Estimated by a model fitted to DFT

When the Mo-Na pair (Mo_Al–Naᵢ) in α-Al₂O₃ is calculated with surrogate HSE06 (remark: shallow levels aren't counted), the transition level above valence band (-2/-3) is 7.98 eV. When the Pt-Fe pair (Pt_Si–Feᵢ) in diamond cubic Si (space group #227) is calculated with ML-predicted HSE06 (remark: shallow levels aren't counted), the transition level above valence band (0/-1) is 0.93 eV. We ran ML-HSE06 on the La-Zr pair (La_Si–Zr_Si) in beta-Si₃N₄ (space group #176) (remark: shallow levels aren't counted) and found that its transition level above valence band (+1/0) is 0.66 eV. We ran ML-estimated HSE06 on the La-P pair (La_Hf–P_Zr) in ordered Hf₀.₅Zr₀.₅O₂ (space group #7) (an ordered alloy) (remark: shallow levels aren't counted) and found that its transition level above valence band (+1/0) is 0.8 eV. We ran ML-predicted HSE06 on the As-Cr pair (As_N–Crᵢ) in h-BN (space group #194) (remark: shallow levels aren't counted) and found that its transition level above valence band (+1/0) is 3.52 eV. We ran ML-predicted HSE06 on the Be-Ni pair (Beᵢ–Niᵢ) in polar orthorhombic HfO₂ (space group #29) (remark: shallow levels aren't counted) and found that its transition level above valence band (-2/-4) is 5.68 eV. When the I-F pair (I_O–Fᵢ) in argutite (GeO₂) is calculated with ML-estimated HSE06 (remark: shallow levels aren't counted), the transition level above valence band (+4/+3) is 0.1 eV. We ran ML-estimated HSE06 on a vacancy of O next to interstitial Cu in alpha-quartz SiO2 (space group P3221) (remark: shallow levels aren't counted) and found that its transition level above valence band (+3/+1) is 1.3 eV. When the Sn-Li pair (Sn_La–Liᵢ) in hexagonal La₂O₃ (space group #164) is calculated with ML-HSE06 (remark: shallow levels aren't counted), the transition level above valence band (0/-2) is 4.62 eV. When the Fe-Fe pair (Feᵢ–Feᵢ) in tetragonal rutile SnO₂ is calculated with surrogate HSE06 (remark: shallow levels aren't counted), the transition level above valence band (+3/+2) is 1.35 eV. We ran ML-predicted HSE06 on the Mn-Ti pair (Mn_Al–Ti_Al) in wurtzite AlN (space group #186) (remark: shallow levels aren't counted) and found that its transition level above valence band (+2/+1) is 0.74 eV. When the Be-O pair (Be_Ga–Oᵢ) in β-Ga₂O₃ is calculated with ML-HSE06 (remark: shallow levels aren't counted), the transition level above valence band (+1/0) is 1.02 eV.